Rough figures, taken from calculations and perturbed at random.

Based on approximate HSE06, the binding energy (positive if they attract) (Fermi level at mid-gap) for a complex of a substitutional In impurity at the Cd site and a substitutional Na impurity at the Cd site in CdTe (cadmium(II) telluride) is estimated at about 0.08 eV.
The value we adopt for the approximate r2SCAN+rVV10 with HSE06 band edges conduction offset (film less substrate) of Pnma Sr2Sn(001) on P21/c Ca3WO6(001) is 0.91 eV.
The approximate r2SCAN result for the binding energy (positive if they attract) (O_N(+1) + P_Si(+1) → O_N–P_Si(+2)) of a complex of a substitutional O impurity at the N site and a substitutional P impurity at the Si site in β-trisilicon tetranitride is about -1.0 eV.
This section concerns Zn solute in Al at 850 K, whose free energy of segregation to grain boundaries in approximate r2SCAN is 0.21 eV.
In the case of a complex of a substitutional Ti impurity at the Zr site and a missing Zr atom in monoclinic zirconium(IV) oxide (P21/c) (remark: Ti_Zr–v_Zr can rearrange into a lower defect; v_Zr can rearrange into a lower defect), the binding energy (positive if they attract) (Ti_Zr(0) + v_Zr(-4) → Ti_Zr–v_Zr(-4)) from approximate PBE0 is 0.7 eV.
